Approximate values: calculated results with some random noise added.

When oxygen-vacancy-assisted migration of oxygen-site carbon in polar orthorhombic HfO2 (q=-2) is treated with approximate HSE06, the migration barrier (along [0 0 1]) is about 3.3 eV.
Estimated migration barrier (within the (0 0 1) plane) for migration of the arsenic interstitial in 4H-SiC (q=+1, unpaired electrons: 2) (remark: If the spin changes on the way, to 0 unpaired electrons, the barrier in HSE06 could be as low as 3.06 eV) (approximate r2SCAN): 3.67 eV.
For the migration barrier (in all three dimensions) for migration of the gallium interstitial in corundum Al2O3 (q=+3), the approximate HSE06 value is about 2.77 eV.
Approximate r2SCAN predicts the migration barrier (in all three dimensions) for migration of the zirconium interstitial in fluorite-type CaF2 (q=+2, unpaired electrons: 2) (remark: r2SCAN's barrier changed by -0.58 eV from the smaller supercell to the larger, so it may not be converged in the cell's size; The lowest form's or the saddle's largest moves, in the smaller cell and then in HSE06, add up to over 0.8 Å, so HSE06's value is less sure) to be 3.6 eV.
Result for In migration by the interstitial mechanism in AlAs (F-43m, zinc-blende, charge +3), approximate HSE06 level, migration barrier (in all three dimensions): about 1.0 eV.
